Estimates for ideal, clean interfaces

When ThOS(001) deposited on NaCl(100) is calculated with surrogate r2SCAN+rVV10, the interfacial work of separation is 0.61 J/m2.
When Cr2AlC(0001) deposited on ZnTe(111)B is calculated with surrogate r2SCAN+rVV10 (remark: this method failed a lab check: work of separation), the interfacial work of separation is 2.54 J/m2.
We ran surrogate r2SCAN+rVV10 on Sr(001) deposited on CuAl2-structured Mo2B(101) (remark: this method has passed no lab check, and failed one on pairs that react) and found that its interfacial work of separation is 2.05 J/m2.
We ran surrogate r2SCAN+rVV10 on I41/amd BaCu2O2(100) on P-3m1 ZrSe2(0001) and found that its interfacial work of separation is 0.7 J/m2.
We ran surrogate r2SCAN+rVV10 on SiO2(101) (P41212) deposited on cubic C(111) and found that its interfacial work of separation is 2.45 J/m2.
We ran surrogate r2SCAN+rVV10 on ScPt3(100) deposited on MgF2(100) (remark: this method failed a lab check: work of separation) and found that its interfacial work of separation is 0.99 J/m2.
When CaAg(001) deposited on Pt(100) is calculated with surrogate r2SCAN+rVV10, the interfacial work of separation is 3.69 J/m2.
When Ni(111) deposited on Cu(110) is calculated with surrogate r2SCAN+rVV10, the interfacial work of separation is 3.33 J/m2.
We ran surrogate r2SCAN+rVV10 on HfSi2(001) deposited on Ba4As2O(001) (remark: this method failed a lab check: work of separation) and found that its interfacial work of separation is 0.92 J/m2.
We ran surrogate r2SCAN+rVV10 on ZnGeN2(010) deposited on BaSiN2(010) and found that its interfacial work of separation is 0.66 J/m2.
When Cr(110) deposited on B-terminated aluminium diboride-structured TiB2(0001) is calculated with surrogate r2SCAN+rVV10 (remark: this method has passed no lab check, and failed one on pairs that react), the interfacial work of separation is 5.52 J/m2.
We ran surrogate r2SCAN+rVV10 on Pm-3m ErMg(110) on Fm-3m DyH2(111) and found that its interfacial work of separation is 1.58 J/m2.
When Ta2Se3(10-1) deposited on Rb2SnCl6(100) is calculated with surrogate r2SCAN+rVV10 (remark: this method failed a lab check: work of separation), the interfacial work of separation is 0.24 J/m2.
When R-3m PtCoO2(0001) on P-3m1 Sc2C(0001) is calculated with surrogate r2SCAN+rVV10, the interfacial work of separation is 6.35 J/m2.
We ran surrogate r2SCAN+rVV10 on YP(100) deposited on Mg2SiO4(101) (remark: this method failed a lab check: work of separation) and found that its interfacial work of separation is 1.26 J/m2.
We ran surrogate r2SCAN+rVV10 on Ni5Ge3(100) deposited on LuVO4(100) (remark: this method failed a lab check: work of separation) and found that its interfacial work of separation is 1.06 J/m2.
We ran surrogate r2SCAN+rVV10 on AlGaAs2(001) [zincblende (100)] deposited on NaYS2(10-14) and found that its interfacial work of separation is 0.78 J/m2.
When Li(100) deposited on PdCoO2(01-15) is calculated with surrogate r2SCAN+rVV10, the interfacial work of separation is 3.67 J/m2.
We ran surrogate r2SCAN+rVV10 on Pb2ZrTiO6(110) [perovskite (100)] deposited on cubic CuI(110) and found that its interfacial work of separation is 0.34 J/m2.
We ran surrogate r2SCAN+rVV10 on InGaAs2(100) [zincblende (110)] deposited on PbF4(001) and found that its interfacial work of separation is 2.09 J/m2.
When MoP(0001) deposited on SiO2(101) (I-42d) is calculated with surrogate r2SCAN+rVV10 (remark: this method failed a lab check: work of separation), the interfacial work of separation is 2.71 J/m2.
When Ta2B(101) deposited on TiAlN2(001) [rock salt (100)] is calculated with surrogate r2SCAN+rVV10, the interfacial work of separation is 3.97 J/m2.
When Pm-3m ScPt(110) on I4/mmm WSi2(110) is calculated with surrogate r2SCAN+rVV10, the interfacial work of separation is 3.18 J/m2.
When Ti2AlC(0001) deposited on Ta2C(0001) is calculated with surrogate r2SCAN+rVV10, the interfacial work of separation is 5.56 J/m2.